Surrogate-model predictions

Task: estimate the ML-HSE06 result for Al on Hf's site next to Lu on Hf's site in monoclinic HfO2 in P21/c.
Answer: binding energy (positive if they attract) (Al_Hf(0) + Lu_Hf(0) → Al_Hf–Lu_Hf(0)) 1.52 eV

Q: What does surrogate HSE06 give for the complex formed by the C interstitial and Zn incorporated on the Al sublattice in theta-Al2O3?
A: The binding energy (positive if they attract) (between neutral defects) is 3.17 eV.